# Approximate values from a learned model for known or invented materials (not first-principles results)

* Pbca HfO2(010) on F-43m AlAs(110): ML-r²SCAN+rVV10 with HSE06 band edges valence-band edge of HfO2 above that of AlAs -3.80 eV
* I4/mmm Ca4Sb2O(001) on P-4m2 CdZnTe2(001) [zincblende (100)]: ML-r²SCAN+rVV10 with HSE06 band edges valence-band edge of Ca4Sb2O above that of CdZnTe2 0.41 eV
* ScAlN2(010) [Pmc21] [wurtzite (10-10)]/titanium dioxide (100) [P42/mnm] stack, fit 2: ML-r²SCAN+rVV10 with HSE06 band edges valence-band edge of ScAlN2 above that of TiO2 1.56 eV
* indium monosulfide (100) [Pnnm]/ScPtSb(110) [F-43m] stack: ML-r²SCAN+rVV10 with HSE06 band edges valence-band edge of InS above that of ScPtSb -2.05 eV
* Fm-3m RbCl(110) on C2/m Sc2Si2O7(110): ML-r²SCAN+rVV10 with HSE06 band edges valence-band edge of RbCl above that of Sc2Si2O7 0.20 eV
* silver oxide (110) [Pn-3m]/boron nitride (0001) [P63/mmc] stack, fit 2: ML-r²SCAN+rVV10 with HSE06 band edges valence-band edge of Ag2O above that of BN 1.99 eV
* AgIn5Se8(001) [P-42m]/indium antimonide (100) [F-43m] stack: ML-r²SCAN+rVV10 with HSE06 band edges valence-band edge of AgIn5Se8 above that of InSb -1.57 eV
* silver molybdate (111) [Fd-3m]/beryllium telluride (100) [F-43m] stack: ML-r²SCAN+rVV10 with HSE06 band edges valence-band edge of Ag2MoO4 above that of BeTe -1.73 eV
* bismuth oxyselenide (103) [I4/mmm]/gallium arsenide (110) [F-43m] stack: ML-r²SCAN+rVV10 with HSE06 band edges valence-band edge of Bi2O2Se above that of GaAs -0.91 eV
* Fd-3m CoCr2O4(110) on R-3c TeO3(01-12): ML-r²SCAN+rVV10 with HSE06 band edges valence-band edge of CoCr2O4 above that of TeO3 1.71 eV
* LiC(011) [Immm]/V2MoO8(010) [Cmm2] stack: ML-r²SCAN+rVV10 with HSE06 band edges valence-band edge of LiC above that of V2MoO8 0.00 eV
* P-3m1 SrZn2As2(0001) on P63mc InN(0001)A: ML-r²SCAN+rVV10 with HSE06 band edges valence-band edge of SrZn2As2 above that of InN 1.08 eV
* Ba2HfS4(001) [I4/mmm]/silica(100) [P41212] stack: ML-r²SCAN+rVV10 with HSE06 band edges valence-band edge of Ba2HfS4 above that of SiO2 2.20 eV
* Bi2TeO6(010) [Cmce]/lanthanum oxyselenide (0001) [P-3m1] stack: ML-r²SCAN+rVV10 with HSE06 band edges valence-band edge of Bi2TeO6 above that of La2O2Se -1.51 eV
* lanthanum hafnate (110) [Fd-3m]/dicalcium germanide (001) [Pnma] stack: ML-r²SCAN+rVV10 with HSE06 band edges valence-band edge of La2Hf2O7 above that of Ca2Ge -4.54 eV
* barium titanate (010) [Amm2]/Nb2Se9(010) [P-1] stack: ML-r²SCAN+rVV10 with HSE06 band edges valence-band edge of BaTiO3 above that of Nb2Se9 -2.17 eV